Estimated by a model fitted to DFT

[surrogate HSE06] monoclinic hafnium oxide in P21/c, No. 14, complex of substitutional Al on the Hf site and substitutional Li on the Hf site (remark: shallow levels aren't counted): ε(-1/-2) − Ev = 1.32 eV